Estimated by a model fitted to DFT

crystal & theory & remark & result \\
\hline
Ga(001) (Cmce) covered by WSi$_2$(001) (I4/mmm) & ML-predicted r2SCAN+rVV10 & - & work of separation per unit area 1.92 J m-2 \\
Sc$_2$Si$_2$O$_7$(010) (C2/m) covered by Fe(110) (Im$\bar{3}$m) & ML-predicted r2SCAN+rVV10 & this method failed a lab check: work of separation & work of separation per unit area 1.06 J m-2 \\
Pm-3m LaMg(100) on P63/mmc Tm(0001) & ML-predicted r2SCAN+rVV10 & - & work of separation per unit area 1.9 J m-2 \\
LaSeF(10$\bar{1}$0) (P6$_3$/mmc) covered by NdScO$_3$(101) (Pnma) & ML-predicted r2SCAN+rVV10 & - & work of separation per unit area 1.43 J m-2 \\
SnO$_2$(110) (P4$_2$/mnm) covered by SiO$_2$(100) (P4$_1$2$_1$2) & ML-predicted r2SCAN+rVV10 & - & work of separation per unit area 2.94 J m-2 \\
BaHBr(001) (P4/nmm) covered by BiF$_3$(010) (Pnma) & ML-predicted r2SCAN+rVV10 & - & work of separation per unit area 0.45 J m-2 \\
SrSi$_6$N$_8$(010) (Imm2) covered by Cu(100) (Fm$\bar{3}$m) & ML-predicted r2SCAN+rVV10 & this method failed a lab check: work of separation & work of separation per unit area 1.98 J m-2 \\
CaSnO$_3$(100) (Pnma) covered by YMg(100) (Pm$\bar{3}$m) & ML-predicted r2SCAN+rVV10 & this method failed a lab check: work of separation & work of separation per unit area 3.84 J m-2 \\
P6/mmm YCu5(0001) on Pnma Ru4Si3(010) & ML-predicted r2SCAN+rVV10 & - & work of separation per unit area 3.62 J m-2 \\
Fd-3m ZnGa2O4(100) on I-4 ZnAl2Te4(100) & ML-predicted r2SCAN+rVV10 & - & work of separation per unit area 1.29 J m-2 \\
Li(110) coating on BaWO$_4$(101) & ML-predicted r2SCAN+rVV10 & this method failed a lab check: a work of adhesion's change between two substrates & interface separation energy 0.72 J m-2 \\
Pm-3m Ba3SnO(111) on Fd-3m LiGa(111) & ML-predicted r2SCAN+rVV10 & - & work of separation per unit area 1.11 J m-2 \\
I41md NbAs(001) on Pm-3m TiIr3(100) & ML-predicted r2SCAN+rVV10 & - & work of separation per unit area 5.49 J m-2 \\
Zr$_3$Ge(100) (P4$_2$/n) covered by YPt$_2$(100) (Fd$\bar{3}$m) & ML-predicted r2SCAN+rVV10 & - & work of separation per unit area 3.71 J m-2 \\
MgSiN$_2$(100) (Pna2$_1$) covered by ThSiO$_4$(110) (I4$_1$/amd) & ML-predicted r2SCAN+rVV10 & - & work of separation per unit area 1.45 J m-2 \\
Nb$_2$C(100) (Pnma) covered by Au(100) (Fm$\bar{3}$m) & ML-predicted r2SCAN+rVV10 & - & work of separation per unit area 3.4 J m-2 \\
HgCdO$_2$(100) (C2/m) covered by Pt$_2$Ge(10$\bar{1}$0) (P$\bar{6}$2m) & ML-predicted r2SCAN+rVV10 & this method failed a lab check: work of separation & work of separation per unit area 1.83 J m-2 \\
Mg$_3$P$_2$(100) (Ia$\bar{3}$) covered by ZnAl$_2$Te$_4$(100) (I$\bar{4}$) & ML-predicted r2SCAN+rVV10 & - & work of separation per unit area 1.26 J m-2 \\
Pm-3m SrTl(111) on Fm-3m Ba2MgWO6(111) & ML-predicted r2SCAN+rVV10 & this method failed a lab check: work of separation & work of separation per unit area 1.82 J m-2 \\
Ni(100) (Fm$\bar{3}$m) covered by NiSi$_2$(111) (Fm$\bar{3}$m) & ML-predicted r2SCAN+rVV10 & - & work of separation per unit area 3.94 J m-2 \\
ZrSiO$_4$(110) (I4$_1$/amd) covered by RbLuSe$_2$(10$\bar{1}$4) (R$\bar{3}$m) & ML-predicted r2SCAN+rVV10 & - & work of separation per unit area 0.47 J m-2 \\
Zr$_3$GeO$_8$(101) (I$\bar{4}$2m) covered by Ag$_2$F(10$\bar{1}$0) (P$\bar{3}$m1) & ML-predicted r2SCAN+rVV10 & this method failed a lab check: work of separation & work of separation per unit area 1.6 J m-2 \\
La$_4$Ti$_3$O$_{12}$(0001) (R$\bar{3}$) covered by TaO$_2$(100) (P4$_2$/mnm) & ML-predicted r2SCAN+rVV10 & this method failed a lab check: work of separation & work of separation per unit area 0.88 J m-2 \\
Fd-3m TiW(110) [bcc (110)] on P3221 CaIr2P2(10-10) & ML-predicted r2SCAN+rVV10 & this method failed a lab check: work of separation & work of separation per unit area 3.12 J m-2 \\
TaON(111) (P2$_1$/c) covered by TaN(10$\bar{1}$1) (P$\bar{6}$m2) & ML-predicted r2SCAN+rVV10 & this method failed a lab check: work of separation & work of separation per unit area 3.45 J m-2 \\
Fe(110) coating on TiSi-terminated Ti$_5$Si$_3$(0001) & ML-predicted r2SCAN+rVV10 & this method has passed no lab check, and failed one on pairs that react & interface separation energy 4.14 J m-2 \\
GaS(0001) (P6$_3$/mmc) covered by GeTe(100) (Fm$\bar{3}$m) & ML-predicted r2SCAN+rVV10 & - & work of separation per unit area 0.28 J m-2 \\
CdS(110) (F$\bar{4}$3m) covered by LiTa$_3$O$_8$(110) (C2/c) & ML-predicted r2SCAN+rVV10 & - & work of separation per unit area 0.31 J m-2 \\
HfS$_2$(0001) (P$\bar{3}$m1) covered by BaF$_2$(111) (Fm$\bar{3}$m) & ML-predicted r2SCAN+rVV10 & - & work of separation per unit area 0.24 J m-2 \\
NbN(10$\bar{1}$2) (P$\bar{6}$m2) covered by PtGe(001) (Pnma) & ML-predicted r2SCAN+rVV10 & - & work of separation per unit area 3.71 J m-2 \\
RuSi(110) (P2$_1$3) covered by InS(100) (Pnnm) & ML-predicted r2SCAN+rVV10 & - & work of separation per unit area 1.28 J m-2 \\
R-3m Ba2PCl(0001) on I4/mmm La2O2Te(103) & ML-predicted r2SCAN+rVV10 & - & work of separation per unit area 0.41 J m-2 \\